Wherever a method is named below, the value is a machine-learned estimate of what it would give, not a calculation or measurement. Some random noise has been added.

The surrogate DFT-r2SCAN number for the dopant segregation energy (positive if the dopant prefers the semiconductor interior to every interface site) of an interface between La and Ge(001) containing an interstitial Ni atom (remark: an idealized interface) is about -2.61 eV.
For the best-site segregation energy for the Na_i defect where a-Ta₀.₈Zr₀.₂O₂.₄ meets SiGe₃(001) (remark: an idealized interface; a learned potential made the glass), the surrogate DFT-r2SCAN value is -3.2 eV.
Method: surrogate DFT-r2SCAN; property: interfacial segregation energy (energy at the preferred interface site, taking the semiconductor interior as zero); structure: Ru at an interstitial site at the interface of SiGe(110) with an overlayer of V₃Ge (remark: an idealized interface); value: about -2.49 eV.
Surrogate DFT-r2SCAN segregation energy (negative when the best interface site is more stable than a site inside the semiconductor) for an extra vanadium atom between lattice sites at the interface that Si(001) forms with Sc (remark: an idealized interface): -2.28 eV.
For Cu₃Se₂ on Si(001) with S substituting for Si at the interface (remark: an idealized interface), the surrogate DFT-r2SCAN segregation energy (dopant energy at the best interface site minus that inside the semiconductor) is -1.5 eV.
In the surrogate DFT-r2SCAN description of a single Ni interstitial at an interface site in the Ti/Si(001) stack (remark: an idealized interface), the segregation energy (minimum dopant energy over interface sites minus its energy within the semiconductor) is -1.2 eV.
Within surrogate DFT-r2SCAN, the segregation energy for an interface between Nb₃Sn and Si(001) containing interstitial Li (remark: an idealized interface) comes to -0.6 eV.
